Surrogate-model predictions

At the estimated HSE06 level, Zr substituting for Hf immediately neighbouring the H interstitial in monoclinic HfO2 (remark: shallow levels aren't counted) shows a transition level above valence band (+1/-1) of 4 eV.
According to estimated HSE06, a single F atom replacing C adjacent to the F_C substitutional defect in 4H-SiC has a binding energy (positive if they attract) (Fermi level at mid-gap) of 0.93 eV.
According to ML-predicted r2SCAN, Ru atom at an interstitial site in the +2 charge state in Al2O3 [C2/m] (θ-phase) has an energy barrier for diffusion (excluding formation) of 1.4 eV.